Estimates, from a fitted model

Table. ML-estimated average volume per atom [Å³].
Ba6Ce3Br19 = 33.7
ErCu0.07Ag0.93Sb = 23.6
K4TcNO4 = 18.91
Na0.8Li3.57Hf0.24Ga0.89S4 = 18.47
La2SiTeO4 = 16.82
Ba2Si4Pd5 = 19.69
Na12Li3In5As10 = 23.6
HoRh5 = 16.33
Eu10Ge3Pt7 = 25.3
FeP3.8S0.2C4O10 = 15.47
AlMgGa = 18.60
PH3C9Br2NO2 = 14.22
triclinic K2Cd3As4O14 (#2) = 14.63
NiC2Mo2 = 10.60
RbPb2F5 = 18.24
Zn0.95Cu0.05O = 11.88
Al6H3BrO10 = 10.20
Ba0.51Sr0.49TiGeO5 = 13.33
P2H18IrC6F4 = 9.83
BaSi0.02B3.98 = 12.53
cubic NaCa4(BN2)3 (#229) = 13.51
Eu2W3H2S2O17 = 12.67
CsLa2Br7 = 34.4
TbPIr = 17.93
NiRh6As4 = 14.19
Cd3H2SiSO8 = 11.69
Bi8Cu2O21 = 13.07
Cs3NaZn2H8 = 19.41
CoPO3 = 11.21
CsSnN = 27.4
AsK5O = 30.9
RbLaCr2O8 = 15.65